ML estimates for real and hypothetical materials:

Task: estimate the ML-r2SCAN meta-GGA result for CaMgScTiSi4 in #187.
Answer: predicted band gap 0.00 eV